A fitted model's guesses for materials that may not exist (not simulated directly).

Calculations on AgAlI4 [P-42c, #112] with ML-r²SCAN+rVV10 yield a hole effective mass of 1.80 m_e.

Calculations on the GaAs1−xSbx (x = 0.25)–CdS heterointerface on ZnTe(001) with ML-HSE06 with spin–orbit coupling (remark: this method failed a lab check) yield a conduction band offset ΔE_c (positive if lower in the first layer) of -0.02 eV.

With ML-r2SCAN meta-GGA, we obtain for a (331)-oriented surface of AuBiSc [F-43m, #216] a surface energy γ of 0.56 J m-2.

Calculations on GaLuO6PYb [Pm, #6] with ML-r2SCAN meta-GGA yield an average linear thermal expansion coefficient at 300 K of 9.4 10⁻⁶/K.